Machine-learning estimates, not calculations

We ran estimated HSE06 on the Ag_Si-Ge_Si complex in diamond cubic Si and found that its binding energy for Ag_Si(0) + Ge_Si(0) → Ag_Si–Ge_Si(0) is 0.11 eV.
When the nearest-neighbour configuration of the In-on-W substitution and a single Mn interstitial in 2H-WSe2 in P63/mmc is calculated with surrogate HSE06, the fixed-charge binding energy for In_W(-1) + Mn_i(+2) → In_W–Mn_i(+1) is 1.94 eV.
We ran estimated HSE06 on a Cu atom occupying a Ga site next to Y on the Ga site in hexagonal GaN and found that its stabilization energy of the pair in Cu_Ga(-2) + Y_Ga(0) → Cu_Ga–Y_Ga(-2) is 0.13 eV.
We ran ML-predicted HSE06 on Cr at an interstitial site immediately neighbouring the Re-on-Hf substitution in monoclinic HfO2 and found that its Fermi-level-dependent binding energy at the conduction band's bottom is 0.65 eV.
When a single Cu atom replacing Si paired with the Zr_Si substitutional defect at nearest-neighbour distance in alpha-quartz SiO2 is calculated with surrogate HSE06, the binding energy for Cu_Si(-3) + Zr_Si(0) → Cu_Si–Zr_Si(-3) is 0.4 eV.
We ran estimated HSE06 on the B-on-Zr substitution immediately neighbouring N on the O sublattice in monoclinic ZrO2 in P21/c and found that its energy lowering upon pairing, B_Zr(-1) + N_O(-1) → B_Zr–N_O(-2) is 0.1 eV.
When the first-neighbour pair formed by the V_Sb defect and one Cd atom in place of a host Ga atom in zinc-blende GaSb in F-43m is calculated with ML-predicted HSE06, the binding energy with the Fermi level at the conduction band's bottom is 0.55 eV.
When a Ti atom occupying an Al site beside a Lu atom occupying an Al site in α-Al2O3 is calculated with ML-predicted HSE06, the binding energy (attraction positive) for Lu_Al(0) + Ti_Al(-1) + e⁻ → Lu_Al–Ti_Al(-2) is 0.34 eV.
We ran ML-estimated HSE06 on Ti on Si's site next to interstitial C in 4H-SiC and found that its binding energy (positive if they attract) (between neutral defects) is 1.17 eV.
When Y at a site normally held by Zr and one Ge atom in place of a host Zr atom on neighbouring sites in HfZrO4 in Pc (an ordered alloy) is calculated with estimated HSE06, the energy gain upon Ge_Zr(+1) + Y_Zr(0) → Ge_Zr–Y_Zr(+1) is 0.36 eV.
When Lu on the Zn sublattice with the Al_Ga substitutional defect as its nearest neighbour in InGaZnO4 in P2/m (an ordered alloy) is calculated with ML-predicted HSE06, the reaction energy gain for Al_Ga(0) + Lu_Zn(+1) → Al_Ga–Lu_Zn(+1) is 0.05 eV.
When interstitial Mn paired with an extra F atom between lattice sites at nearest-neighbour distance in hafnon (HfSiO4) is calculated with estimated HSE06, the binding energy (positive if they attract) (between neutral defects) is 3.67 eV.
When a N atom at an interstitial site beside a Zn_Ge substitution in diamond-cubic Ge in Fd-3m is calculated with ML-HSE06, the binding energy (attraction positive) for Zn_Ge(-2) + N_i(+1) → Zn_Ge–N_i(-1) is 1.08 eV.
When the nearest-neighbour pair of Na at a site normally held by Ga and Cd occupying one Ga site in In0.5Ga0.5As, with In and Ga in alternate (001) planes (the real alloy is mostly random) is calculated with surrogate HSE06, the charge-conserving binding energy for Cd_Ga(-1) + Na_Ga(0) + h⁺ → Cd_Ga–Na_Ga(0) is 0.25 eV.
We ran ML-predicted HSE06 on Zn on B's site next to Zr on B's site in h-BN in P63/mmc and found that its binding energy for Zn_B(-1) + Zr_B(-1) → Zn_B–Zr_B(-2) is -0.1 eV.
We ran estimated HSE06 on a nearest-neighbor pair of a Cr_i interstitial and interstitial C in MgO in Fm-3m and found that its pair binding energy (C_i(-1) + Cr_i(+1) → C_i–Cr_i(0)) is 1.96 eV.